Formula & Symmetry & Method & Mean κ$_{lat}$ at room temperature with no phonon–isotope scattering (r2SCAN phonon BTE) [W/m·K] \\
\hline
ZnGeSb$_2$ & #122 & ML-r2SCAN+rVV10 & 17.4 \\